Machine-learning estimates

Mg2Zn3Hg3Te8 (P-1) by ML-r²SCAN+rVV10 -> average electron effective mass 0.109 mₑ
Sb2O(PO4) (C2/c) by ML-r²SCAN+U -> average electron effective mass 1.16 mₑ
LuPtF7 (P2_1/c) by ML-DFT (r2SCAN) -> average electron effective mass 5.1 mₑ
InSnF5 (Cmm2) by ML-DFT (r2SCAN) -> average electron effective mass 0.82 mₑ
NaBi(IO3)3(OH) (P-1) by ML-DFT (r2SCAN) -> average electron effective mass 1.60 mₑ
TlBTeMoO6 (P2_1/c) by ML-DFT (r2SCAN) -> average electron effective mass 3.6 mₑ
AgScSe2 (Cmcm) by ML-r²SCAN+rVV10 -> average electron effective mass 0.77 mₑ
Bi3PSe3 (P21/m) by ML-r²SCAN+rVV10 -> average electron effective mass 0.203 mₑ
CaZn2MgF8 (I-4) by ML-r²SCAN+U -> average electron effective mass 0.55 mₑ
CaGd2Te4 (C2/m) by ML-r²SCAN+rVV10, without spin-orbit coupling, over all directions -> average electron effective mass 0.52 mₑ
C8H14NO7V (P-1) by ML-r²SCAN+rVV10 -> average electron effective mass 15.8 mₑ
ReNbF10 (P-1) by ML-r²SCAN+rVV10 -> average electron effective mass 30 mₑ
Hf3Mg2Zn4O12 (P1) by ML-DFT (r2SCAN) -> average electron effective mass 0.40 mₑ
Sr9Ni7O21 (R-3c) by ML-r²SCAN+U -> average electron effective mass 13.7 mₑ
Hg5Cd31Te28Se8 (P-4m2) by ML-r²SCAN+rVV10 -> average electron effective mass 0.092 mₑ
C2H8N10 (P21/c) by ML-r²SCAN+rVV10 -> average electron effective mass 7.0 mₑ
CsMg3Tl2B9F36 (P2_12_12_1) by ML-DFT (r2SCAN) -> average electron effective mass 4.2 mₑ
C2H7PO2 (P-1) by ML-r²SCAN+rVV10 -> average electron effective mass 0.92 mₑ
cesium dichlorobromide (CsBrCl2) (R-3m) by ML-DFT (r2SCAN) -> average electron effective mass 1.44 mₑ
C7H14MnO12 (P-1) by ML-r²SCAN+U+rVV10 -> average electron effective mass 5.0 mₑ
C2H5N3S2 (P21) by ML-DFT (r2SCAN) -> average electron effective mass 4.1 mₑ
Ca4Te2OS (P2/m) by ML-r²SCAN+rVV10 -> average electron effective mass 0.47 mₑ
CsVIn2Cl6 (Pmmn) by ML-r²SCAN+rVV10 -> average electron effective mass 10.5 mₑ
KEuHg2F8 (I422) by ML-DFT (r2SCAN) -> average electron effective mass 26.0 mₑ